Estimated by a model fitted to DFT

{"formula": "zinc-blende GaAs", "case": "As on Ga's site next to a vacancy of As", "xc": "ML-predicted HSE06", "remark": "shallow levels aren't counted", "ε(+1/0) above the valence band maximum [eV]": 0.9}
{"formula": "monoclinic HfO2", "case": "Cu interstitial beside an O vacancy", "xc": "estimated HSE06", "remark": "shallow levels aren't counted", "ε(0/-1) − E_V [eV]": 4.93}
{"formula": "wurtzite GaN", "sg": "P63mc", "case": "complex of a single O interstitial and one F atom in an interstitial position at nearest-neighbour separation", "xc": "surrogate HSE06", "remark": "shallow levels aren't counted", "location of ε(+1/0) above the valence band edge [eV]": 0.78}
{"formula": "θ-Al2O3", "sg": "C2/m", "case": "interstitial Co next to interstitial Ni", "xc": "surrogate HSE06", "remark": "shallow levels aren't counted", "position of the +4/+3 level above the VBM [eV]": 1.41}
{"formula": "bulk 2H-WS2", "case": "interstitial H immediately neighbouring substitutional Sc on the W site", "xc": "ML-HSE06", "remark": "shallow levels aren't counted", "transition level above valence band (0/-1) [eV]": 0.17}
{"formula": "InGaZnO4", "sg": "P2/m", "case": "complex of an interstitial Mn atom and a vacant O site at nearest-neighbour separation, an ordered alloy", "xc": "surrogate HSE06", "remark": "shallow levels aren't counted", "ε(+2/+1) above the valence band maximum [eV]": 2.31}
{"formula": "h-BN", "case": "complex of F substituting for N and In on the B site", "xc": "ML-estimated HSE06", "remark": "shallow levels aren't counted", "transition level for -1/-2 relative to the VBM [eV]": 5.24}
{"formula": "diamond cubic Si", "sg": "Fd-3m", "case": "nearest-neighbor pair of an Au_Si substitution and silver substituting for silicon", "xc": "ML-HSE06", "remark": "shallow levels aren't counted", "location of ε(+1/0) above the valence band edge [eV]": 0.09}